ML-r2SCAN+rVV10, without spin-orbit coupling, over all directions predicts that monoclinic Si2B11As (C2) has a mean electron mass of 0.48 electron masses.

ML-r2SCAN on a learned potential's paths predicts that oxygen diffusion via vacancies in hexagonal Ba2ScAlO5 (P6_3/mmc) (ion charge: -2, path: the easiest) has a migration barrier of 0.59 eV.